{"formula": "bilayer CdC4H2O4(H2O)2", "xc": "ML-r2SCAN+rVV10", "remark": "this method failed a lab check", "interfacial work of separation [J/m^2]": 0.580}
{"formula": "Al5MnRh6", "sg": "No. 65", "xc": "ML-DFT-r2SCAN", "shear modulus G [GPa]": 114}